Within ML-r²SCAN, Al8 La2 Se1 in C2/m is found to have an imaginary part of the interband dielectric function at 2 eV of 26.2.
Within ML-r²SCAN, LaNb6Zr6 in P6/mmm is found to have an imaginary part of the interband dielectric function at 2 eV of 25.2.
B1 Pt2 Sn1 in Cmcm was studied in ML-r²SCAN, where its imaginary part of the interband dielectric function at 2 eV equals 19.8.
Ga5 Pt1 Sc6 in Cmmm was studied in ML-r²SCAN, where its imaginary part of the interband dielectric function at 2 eV equals 21.5.
La1 Mg1 Pd2 Zn2 in P-3m1 was studied in ML-r²SCAN, where its imaginary part of the interband dielectric function at 2 eV equals 11.3.
Within ML-r²SCAN, Cu15 In1 Ni5 Pt18 Sn1 in Pmmn is found to have an imaginary part of the interband dielectric function at 2 eV of 19.5.
Within ML-r²SCAN, Sc5MgZn6 in Pca21 is found to have an imaginary part of the interband dielectric function at 2 eV of 17.0.
Within ML-r²SCAN, Au1 Cu3 Ti4 in P4mm is found to have an imaginary part of the interband dielectric function at 2 eV of 28.8.
Within ML-r²SCAN, Lu4 N1 O1 Sn2 in P-3m1 is found to have an imaginary part of the interband dielectric function at 2 eV of 14.5.
Within ML-r²SCAN, Ir5 V1 in Cmmm is found to have an imaginary part of the interband dielectric function at 2 eV of 47.8.
Within ML-r²SCAN, Al4 Ta1 Ti5 in P4/mmm is found to have an imaginary part of the interband dielectric function at 2 eV of 23.4.
LaPdSc2 in Cmcm was studied in ML-r²SCAN, where its imaginary part of the interband dielectric function at 2 eV equals 18.4.
Ga2 Ru1 Ta2 in P4/mnc was studied in ML-r²SCAN, where its imaginary part of the interband dielectric function at 2 eV equals 23.1.
Within ML-r²SCAN, Ir2 Mg1 Si1 Sr1 in P4/nmm is found to have an imaginary part of the interband dielectric function at 2 eV of 19.9.
Zr6OTa in R32 was studied in ML-r²SCAN, where its imaginary part of the interband dielectric function at 2 eV equals 25.0.
La2Mg3Zn3Pt3 in P-62m was studied in ML-r²SCAN, where its imaginary part of the interband dielectric function at 2 eV equals 14.6.
Al1 Ga2 Mg1 Pt4 in R-3m was studied in ML-r²SCAN, where its imaginary part of the interband dielectric function at 2 eV equals 10.7.
Li4 Pt3 Ru4 Te2 V2 in P2/m was studied in ML-r²SCAN, where its imaginary part of the interband dielectric function at 2 eV equals 30.1.
Within ML-r²SCAN, La2Pt2Ga in Cmmm is found to have an imaginary part of the interband dielectric function at 2 eV of 14.2.
In2 Se1 Sn1 in I-42d was studied in ML-r²SCAN, where its imaginary part of the interband dielectric function at 2 eV equals 12.5.
Within ML-r²SCAN, B1 Ba2 Ga1 Pt6 in R-3m is found to have an imaginary part of the interband dielectric function at 2 eV of 20.2.
Within ML-r²SCAN, Y2CoAl3 in R-3m is found to have an imaginary part of the interband dielectric function at 2 eV of 18.4.
Within ML-r²SCAN, As1 Bi2 Ga1 Nb4 in P-6m2 is found to have an imaginary part of the interband dielectric function at 2 eV of 20.6.
Au1 Mg1 Sc2 in P4/mmm was studied in ML-r²SCAN, where its imaginary part of the interband dielectric function at 2 eV equals 14.1.
Bi1 Hf4 Ru5 in P4/mmm was studied in ML-r²SCAN, where its imaginary part of the interband dielectric function at 2 eV equals 21.0.
Within ML-r²SCAN, N1 O1 Sc6 in R32 is found to have an imaginary part of the interband dielectric function at 2 eV of 14.1.
La2Rh6Sn in P-3m1 was studied in ML-r²SCAN, where its imaginary part of the interband dielectric function at 2 eV equals 23.4.
N1 P1 Sc2 in P6₃/mmc was studied in ML-r²SCAN, where its imaginary part of the interband dielectric function at 2 eV equals 9.1.
Al9 Ba1 Pt2 in I4₁/amd was studied in ML-r²SCAN, where its imaginary part of the interband dielectric function at 2 eV equals 27.0.
Within ML-r²SCAN, Au6 Ge1 Sc2 in Fm-3m is found to have an imaginary part of the interband dielectric function at 2 eV of 16.9.
Within ML-r²SCAN, In5 La4 Pd4 Rh5 Y4 in Pmma is found to have an imaginary part of the interband dielectric function at 2 eV of 17.4.
Within ML-r2SCAN+rVV10, C2 Ca1 Ho2 Sr1 in P-62m is found to have an imaginary part of the interband dielectric function at 2 eV of 8.1.